Machine-learning estimates, not calculations

Task: estimate the ML-r²SCAN+rVV10 result for Im-3m Ta(110) on P31c Si3N4(10-10) (remark: this method failed a lab check: work of separation).
Answer: work per unit area to separate the interface into two free surfaces 3.99 J/m^2

Task: estimate the ML-r²SCAN+rVV10 result for Fm-3m LaSe(100) on P4/nmm PaAs2(001).
Answer: work per unit area to separate the interface into two free surfaces 1.17 J/m^2

Task: estimate the ML-r²SCAN+rVV10 result for a Li(110)/CaO(110) stack (remark: this method failed a lab check: a work of adhesion's change between two substrates).
Answer: reversible work per unit area to separate the interface into two free surfaces 1.47 J/m^2

Q: What does ML-r²SCAN+rVV10 give for cubic Ni<sub>3</sub>Si(100) with a tetragonal Nb<sub>5</sub>Te<sub>4</sub>(110) overlayer?
A: The work per unit area to separate the interface into two free surfaces is 2.5 J/m^2.

Task: estimate the ML-r²SCAN+rVV10 result for trigonal MgBr<sub>2</sub>(0001) with an orthorhombic V<sub>2</sub>C(010) overlayer (remark: this method failed a lab check: work of separation).
Answer: work per unit area to separate the interface into two free surfaces 0.56 J/m^2

Task: estimate the ML-r²SCAN+rVV10 result for Cmcm FeAl6(111) on Pm-3m ZrRu(110).
Answer: work per unit area to separate the interface into two free surfaces 3.68 J/m^2

Task: estimate the ML-r²SCAN+rVV10 result for a Fe(110)/Bi<sub>2</sub>O<sub>3</sub>(−101) stack (remark: this method failed a lab check: a work of adhesion's change between two substrates).
Answer: reversible work per unit area to separate the interface into two free surfaces 1.72 J/m^2

Q: What does ML-r²SCAN+rVV10 give for monoclinic ScTaO<sub>4</sub>(110) with a cubic RbI(110) overlayer?
A: The work per unit area to separate the interface into two free surfaces is 0.59 J/m^2.

Task: estimate the ML-r²SCAN+rVV10 result for TiSi<sub>2</sub>(001) (Cmcm) with a cubic HfRu(100) overlayer.
Answer: work per unit area to separate the interface into two free surfaces 4.5 J/m^2

Task: estimate the ML-r²SCAN+rVV10 result for cubic Sc<sub>4</sub>C<sub>3</sub>(100) with a tetragonal FePt(001) overlayer (remark: this method failed a lab check: work of separation).
Answer: work per unit area to separate the interface into two free surfaces 3.05 J/m^2

Q: What does ML-r²SCAN+rVV10 give for C2/m CuAl(001) on F-43m ScNiSb(100) (remark: this method failed a lab check: work of separation)?
A: The work per unit area to separate the interface into two free surfaces is 2.56 J/m^2.

Q: What does ML-r²SCAN+rVV10 give for tetragonal InGaAs<sub>2</sub>(100) [zincblende (110)] with a cubic Mo<sub>3</sub>Si(110) overlayer (remark: this method failed a lab check: work of separation)?
A: The work per unit area to separate the interface into two free surfaces is 3.28 J/m^2.

Task: estimate the ML-r²SCAN+rVV10 result for tetragonal MgTa<sub>2</sub>O<sub>6</sub>(100) with an orthorhombic BeO<sub>2</sub>H<sub>2</sub>(001) overlayer.
Answer: work per unit area to separate the interface into two free surfaces 1.19 J/m^2

Q: What does ML-r²SCAN+rVV10 give for tetragonal AlInAs<sub>2</sub>(112) [zincblende (110)] with a cubic Nb<sub>3</sub>Au(110) overlayer (remark: this method failed a lab check: work of separation)?
A: The work per unit area to separate the interface into two free surfaces is 2.87 J/m^2.

Q: What does ML-r²SCAN+rVV10 give for P63/mmc TiSe(10-10) on P21/m TiS3(101) (remark: this method failed a lab check: work of separation)?
A: The work per unit area to separate the interface into two free surfaces is 0.71 J/m^2.

Task: estimate the ML-r²SCAN+rVV10 result for P63/mcm Ti5Si3(0001) on Fm-3m Xe(111) (remark: this method failed a lab check: work of separation).
Answer: work per unit area to separate the interface into two free surfaces 0.34 J/m^2

Task: estimate the ML-r²SCAN+rVV10 result for orthorhombic BaPdS<sub>2</sub>(010) with a trigonal MgAl<sub>2</sub>C<sub>2</sub>(0001) overlayer.
Answer: work per unit area to separate the interface into two free surfaces 0.92 J/m^2

Q: What does ML-r²SCAN+rVV10 give for cubic MgAu(110) with a tetragonal FePt(100) overlayer?
A: The work per unit area to separate the interface into two free surfaces is 3.07 J/m^2.

Task: estimate the ML-r²SCAN+rVV10 result for rhombohedral InBO<sub>3</sub>(10-14) with a tetragonal InBi(001) overlayer (remark: this method failed a lab check: work of separation).
Answer: work per unit area to separate the interface into two free surfaces 0.42 J/m^2

Task: estimate the ML-r²SCAN+rVV10 result for I4/mmm RbAgO(110) on P63mc AlN(11-20).
Answer: work per unit area to separate the interface into two free surfaces 0.77 J/m^2

Task: estimate the ML-r²SCAN+rVV10 result for cubic Xe(111) with a cubic Ir(100) overlayer (remark: this method failed a lab check: work of separation).
Answer: work per unit area to separate the interface into two free surfaces 0.34 J/m^2

Q: What does ML-r²SCAN+rVV10 give for trigonal Ti<sub>3</sub>O(10-11) with a cubic Nb<sub>3</sub>Sn(100) overlayer?
A: The work per unit area to separate the interface into two free surfaces is 4.01 J/m^2.

Task: estimate the ML-r²SCAN+rVV10 result for rhombohedral RbSmS<sub>2</sub>(0001) with a hexagonal MgB<sub>2</sub>(0001) overlayer (remark: this method failed a lab check: work of separation).
Answer: work per unit area to separate the interface into two free surfaces 0.55 J/m^2

Task: estimate the ML-r²SCAN+rVV10 result for cubic Ta<sub>3</sub>Al<sub>2</sub>C(100) with a tetragonal RuO<sub>2</sub>(110) overlayer.
Answer: work per unit area to separate the interface into two free surfaces 4.4 J/m^2